{"compound": "In0.75Ga0.25As0.25P0.75/Al0.1875In0.8125As interface, (001) orientation, at the in-plane lattice constant of InP", "method": "ML-HSE06+SOC", "remark": "this method failed a lab check", "conduction band discontinuity ΔEc (positive if higher in In0.8125Al0.1875As) [eV]": -0.1}